These calculated values have been blurred a little, so none is exact

According to approximate HSE06 hybrid DFT, B on Al's site next to Mg on Al's site in wurtzite AlN in P63mc has an association energy for B_Al⁰ + Mg_Al⁰ -> (B_Al–Mg_Al)⁰ (energy released on pairing) of 1.12 eV.
According to approximate HSE06 hybrid DFT, C on Al's site next to F on O's site in α-Al2O3 in R-3c (remark: C_Al–F_O can rearrange into a lower defect) has an association energy for C_Al⁺² + F_O⁺¹ -> (C_Al–F_O)⁺³ (energy released on pairing) of 0.16 eV.
According to approximate HSE06 hybrid DFT, the O_P-O_P complex in zinc blende GaP in F4̄3m has an association energy for O_P⁻¹ + O_P⁻¹ -> (O_P–O_P)⁻² (energy released on pairing) of 0.43 eV.
At the approximate HSE06 hybrid DFT level, the Si_La-Al_La complex in hexagonal La₂O₃ in P3̄m1 shows an association energy for Fermi level at the host's own trapped hole's level (energy released on pairing) of -0.08 eV.
At the approximate HSE06 hybrid DFT level, the Se_As-Ga_As complex in zinc blende GaAs in F4̄3m shows an association energy for Ga_As⁻¹ + Se_As⁺¹ -> (Ga_As–Se_As)⁰ (energy released on pairing) of 0.58 eV.
At the approximate HSE06 hybrid DFT level, the N_O-Hf_In complex in cubic In₂O₃ shows an association energy for Fermi energy at mid-gap (energy released on pairing) of -0.59 eV.
At the approximate HSE06 hybrid DFT level, the Mg_Si-As_Si complex in 4H-SiC shows an association energy for As_Si⁺¹ + Mg_Si⁻¹ -> (As_Si–Mg_Si)⁰ (energy released on pairing) of 0.59 eV.
According to approximate HSE06 hybrid DFT, a vacancy of Sn next to interstitial H in rutile SnO2 in P42/mnm (remark: the host may rearrange around v_Sn–H_i(0); v_Sn–H_i can rearrange into a lower defect; the host may rearrange around v_Sn(-1); v_Sn can rearrange into a lower defect) has an association energy for Va_Sn⁻¹ + Hᵢ⁺¹ -> (Va_Sn–Hᵢ)⁰ (energy released on pairing) of 2.57 eV.
According to approximate HSE06 hybrid DFT, the Va_O-C_O complex in m-HfO₂ has an association energy for neutral pair from neutral constituents (energy released on pairing) of 3.91 eV.
At the approximate HSE06 hybrid DFT level, Mg on Cu's site next to a vacancy of O in Cu2O in Pn-3m (remark: Mg_Cu–v_O(0) has rearranged away from the named sites) shows an association energy for neutral pair from neutral constituents (energy released on pairing) of 0.76 eV.
According to approximate HSE06 hybrid DFT, the Hᵢ-In_Ge complex in diamond-cubic Ge in Fd3̄m has an association energy for neutral pair from neutral constituents (energy released on pairing) of 1.17 eV.
At the approximate HSE06 hybrid DFT level, the Si_Sc-Si_Sc complex in cubic Sc₂O₃ in Ia3̄ shows an association energy for Si_Sc⁺¹ + Si_Sc⁺¹ -> (Si_Sc–Si_Sc)⁺² (energy released on pairing) of 0.47 eV.
According to approximate HSE06 hybrid DFT, Mg on Si's site next to Sn on Si's site in α-quartz SiO2 in P3221 has an association energy for Fermi energy at the conduction band edge (energy released on pairing) of -1.64 eV.
At the approximate HSE06 hybrid DFT level, the Y_Zr-P_Si complex in zircon-type ZrSiO₄ shows an association energy for Fermi energy at mid-gap (energy released on pairing) of 0.69 eV.
At the approximate HSE06 hybrid DFT level, the Be_Ga-Be_Ga complex in β-Ga₂O₃ (remark: the host may rearrange around Be_Ga–Be_Ga(+1)) shows an association energy for Be_Ga⁰ + Be_Ga⁺¹ -> (Be_Ga–Be_Ga)⁺¹ (energy released on pairing) of 0.25 eV.
At the approximate HSE06 hybrid DFT level, W on Hf's site next to interstitial H in HfZrO4 in Pc (an ordered alloy) shows an association energy for neutral pair from neutral constituents (energy released on pairing) of 0.94 eV.
At the approximate HSE06 hybrid DFT level, the Ga_Si-Ga_Si complex in diamond cubic Si shows an association energy for neutral pair from neutral constituents (energy released on pairing) of 1.19 eV.
According to approximate HSE06 hybrid DFT, N on O's site next to Zn on Ga's site in InGaZnO4 in P2/m (an ordered alloy) (remark: the host may rearrange around N_O–Zn_Ga(+4); N_O–Zn_Ga(+4) may not be converged; N_O(+5) may not be converged) has an association energy for Fermi energy at the valence band edge (energy released on pairing) of 1.46 eV.
According to approximate HSE06 hybrid DFT, interstitial H next to interstitial H in wurtzite BeO in P63mc has an association energy for Hᵢ⁻¹ + Hᵢ⁻¹ -> (Hᵢ–Hᵢ)⁻² (energy released on pairing) of -0.35 eV.
According to approximate HSE06 hybrid DFT, the Ti_Hf-N_O complex in HfSiO₄ in I4₁/amd has an association energy for N_O⁺³ + Ti_Hf⁰ -> (N_O–Ti_Hf)⁺³ (energy released on pairing) of 1.07 eV.
According to approximate HSE06 hybrid DFT, the O_C-Mg_C complex in C in Fd3̄m has an association energy for Mg_C⁰ + O_C⁰ -> (Mg_C–O_C)⁰ (energy released on pairing) of 5.71 eV.
According to approximate HSE06 hybrid DFT, the Hᵢ-Va_Si complex in zinc blende SiGe (alloy with ordered site occupancy) has an association energy for Va_Si⁻¹ + Hᵢ⁺¹ -> (Va_Si–Hᵢ)⁰ (energy released on pairing) of 2.04 eV.
At the approximate HSE06 hybrid DFT level, the Va_B-N_B complex in h-BN (remark: v_B can rearrange into a lower defect) shows an association energy for N_B⁺¹ + Va_B⁰ -> (N_B–Va_B)⁺¹ (energy released on pairing) of 3.41 eV.
At the approximate HSE06 hybrid DFT level, the Mn_Ga-As_N complex in hexagonal GaN shows an association energy for Fermi energy at mid-gap (energy released on pairing) of 0.86 eV.
At the approximate HSE06 hybrid DFT level, the Si_Ge-N_O complex in tetragonal GeO₂ shows an association energy for Fermi energy at mid-gap (energy released on pairing) of -0.05 eV.
At the approximate HSE06 hybrid DFT level, the Hᵢ-Hᵢ complex in 2H-WSe₂ shows an association energy for neutral pair from neutral constituents (energy released on pairing) of 1.46 eV.
At the approximate HSE06 hybrid DFT level, Re on Mo's site next to a vacancy of S in 2H-MoS2 in P63/mmc (remark: the donor level of Re_Mo is probably too deep) shows an association energy for Re_Mo⁺¹ + Va_S⁻¹ -> (Re_Mo–Va_S)⁰ (energy released on pairing) of 0.61 eV.